This document contains no calculations or measurements, only machine-learned estimates of what each named method would give. Some random noise has been added.

Evaluating the E_b for neutral defects (isolated defects minus complex) for a zirconium–tin defect pair (Zr_i–Sn_Si) in diamond cubic silicon (No. 227) with ML-estimated HSE06 hybrid DFT gives 0.7 eV.
According to ML-estimated HSE06 hybrid DFT, the binding energy (positive if they attract) (between neutral defects) for a Ti-site vacancy neighboring Zn at an interstitial site in anatase TiO2 (I4_1/amd, #141) equals about 6.1 eV.
For the work of adhesion (energy per area to part the interface into relaxed surfaces, leaving the impurity where the energy is lower) of the Pd (001)/rock salt-type NbN (001) junction incorporating a sheet density of 9.3e14 H atoms per cm² (remark: this method has passed no lab check, and failed one on pairs that react), ML-estimated r2SCAN+rVV10 yields about 2.1 J/m2.
Property: solute segregation energy (energy with the dopant at its preferred interface site less that with it in the semiconductor); system: the Zn-on-Ge substitution at the interface of Ge (100) with an overlayer of Ni$_3$Ge (Cu3Au type) (remark: an idealized interface); ML-estimated r2SCAN meta-GGA value: about -0.9 eV.
The pairing energy for neutral defects (positive = bound) for a nearest-neighbor Zr$_\text{Si}$–Mo$_\text{Si}$ pair in zircon-type HfSiO$_4$, according to ML-estimated HSE06 hybrid DFT, is about 0.5 eV.
In the case of a single In atom replacing Si at the CoSi (FeSi type)/Si (111) interface (remark: an idealized interface), the bulk-to-interface segregation energy from ML-estimated r2SCAN meta-GGA is -1.5 eV.
[ML-estimated r2SCAN+rVV10] The relaxed work of separation (impurity left on the energetically preferred surface) for an interface holding B at an areal density of 4.7 nm^-2 between Ba (110) and tungsten carbide-type MoC (10$\bar{1}$0) (remark: this method has passed no lab check, and failed one on pairs that react) is 2.7 J/m2.
At the ML-estimated HSE06 hybrid DFT level, the binding energy (positive if they attract) (between neutral defects) for the carbon-fluorine pair (Cᵢ–Fᵢ) in diamond (C) is 3.2 eV.
Estimated separation energy per unit area (after relaxation, impurity kept on the side that minimizes the energy) for the Re (0001)/wurtzite-type ZnO (10$\bar{1}$0) interface with O at 0.93 monolayer coverage (remark: not checked against measurements) (ML-estimated r2SCAN meta-GGA): 0.2 J/m2.
Checked the ML-estimated r2SCAN+rVV10 work of separation for a layer of Pd (001) on a substrate of CrB-type VB (101) with Cl at a dose of 1.0e15 cm^-2 sandwiched between them (remark: this method has passed no lab check, and failed one on pairs that react) and got 0.8 J/m2.
